## ScAg on InGaP2(110)
ML-r2SCAN with HSE06 band edges results
remark: this method failed a lab check
electron barrier: 0.68 eV

## 4H-SiC(000-1)–TaV2 interface
ML-r2SCAN with HSE06 band edges results
remark: this method failed a lab check
electron barrier: 1.34 eV

## ZnTe(110)–PtIn2 interface
ML-r2SCAN with HSE06 band edges results
remark: this method failed a lab check
electron barrier: 1.22 eV

## CdZnTe2(110)–HfNi2Si2 interface
ML-r2SCAN with HSE06 band edges results
remark: this method failed a lab check
electron barrier: 0.61 eV

## ZnO(10-10)–La5Si3 interface
ML-r2SCAN with HSE06 band edges results
remark: this method failed a lab check
electron barrier: -0.30 eV

## β-Ga2O3(-201)–Nb3Ga interface
ML-r2SCAN with HSE06 band edges results
remark: this method failed a lab check
electron barrier: 0.02 eV

## Zr2Ni on AlGaN2(000-1)
ML-r2SCAN with HSE06 band edges results
remark: this method failed a lab check
electron barrier: 1.43 eV

## Si(110)–EuSi2 interface, with segregated P
ML-r2SCAN with HSE06 band edges results
remark: this method failed a lab check
electron barrier: 0.47 eV